Every entry in this file is a machine-learned estimate of what the listed functional would return, not a calculated or measured result. Some random noise has been added.

The predicted binding energy (neutral pair from neutral constituents, positive means attraction) for the Pt_i-Zn_i associate in diamond (carbon), using ML-estimated HSE, is 3.76 eV.
The ML-estimated r2SCAN+rVV10 value of the separation energy per unit area (after relaxation, impurity kept on the side that minimizes the energy) for Ag (111) on YF3 (001) with a sheet density of 1.1e15 S atoms per cm² trapped beneath the film (remark: this method failed a lab check: a work of adhesion's change between two substrates) is about 0.38 J m⁻².
The ML-estimated r²SCAN number for the best-site segregation energy of H at an interstitial site at the buried interface of Gd5Si3-covered Si (111) (remark: an idealized interface) is -1.7 eV.
Density functional theory with ML-estimated r²SCAN puts the best-site segregation energy (interface minus semiconductor interior) for Li at an interstitial site at the interface of Na on Si (100) (remark: an idealized interface) at -0.5 eV.
For interstitial F next to interstitial Hf in zinc-blende SiGe (F-43m, an ordered alloy), ML-estimated HSE gives the complex binding energy (neutral pair from neutral constituents, energy cost of separating the pair) as 1.5 eV.
According to ML-estimated r²SCAN, the interface segregation energy for Ga on a host lattice site placed at the Cd-on-Si (100) interface (remark: an idealized interface) equals about -1.2 eV.
What does ML-estimated HSE give for the binding energy (energy cost of separating the pair) for neutral pair from neutral constituents of a defect pair of a cadmium atom occupying a gallium lattice site and a barium atom occupying a gallium lattice site (CdGa–BaGa) in beta-gallium sesquioxide (C2/m)? about 0.1 eV.
The ML-estimated HSE prediction for the interstitial trapping energy of the Na_i defect held at a monovacancy with three Sb substituted in its first shell in diamond cubic Si (Fd-3m) (remark: all defects neutral) is 1.6 eV.
Note that the ML-estimated r2SCAN+rVV10 impurity-modified work of separation for Cr (110) bonded to Y2O3 (110) with 10.1 atoms of O per square nanometre in between (remark: this method failed a lab check: a work of adhesion's change between two substrates) is about 0.8 J m⁻².
At the ML-estimated HSE level, the total association energy (energy released when the vacancy and all dopants come together, all species neutral) for the vacancy-centred AlSbV cluster in diamond-cubic germanium (Fd-3m) is 2.8 eV.
ML-estimated r²SCAN | a single Bi atom replacing Si at the buried interface of Sc5Si3-covered SiGe (100) (remark: an idealized interface) | segregation energy per dopant atom | -0.57 eV
[ML-estimated r²SCAN] The relaxed adhesion energy (work per area to split the interface, minimized over which surface keeps the impurity) for Ni (111) on Bi2O3 (-101) with a sheet density of 5.0e14 B atoms per cm² between them (remark: not checked against measurements) is 1.3 J m⁻².
Entry for the Co interstitial next to a Nb atom occupying a Si lattice site in zinc-blende Si0.5Ge0.5 (F-43m, cubic, alloy in an ordered configuration): ML-estimated HSE E_bind (positive means attraction) for neutral pair from neutral constituents = 1.9 eV.
For a vacant oxygen site complexed with substitutional gallium on the silicon site in zircon (ZrSiO4), we find the ML-estimated HSE binding energy Eb (neutral defects, energy cost of separating the pair) to be 3.9 eV.
Using ML-estimated HSE, we find that the neutral-interstitial binding energy for a dopant-vacancy complex of composition Si4V in diamond-cubic Ge after capturing a single Ti interstitial is 3.3 eV.
According to ML-estimated HSE, the complex binding energy (neutral defects, positive means attraction) for a substitutional Sb impurity at the O site paired with a substitutional C impurity at the O site (SbO–CO) in rutile GeO2 equals about 2.46 eV.
According to ML-estimated r²SCAN, the solute segregation energy (energy with the dopant at its preferred interface site less that with it in the semiconductor) for Ge occupying one Si site at the Si (100) face beneath a layer of NbN (remark: an idealized interface) equals -0.1 eV.
For the energy of segregation (dopant at the optimal interface site minus dopant in the semiconductor) for a single Au interstitial at the interface of PtZn on Si (100) (remark: an idealized interface), the ML-estimated r²SCAN value is -1.89 eV.
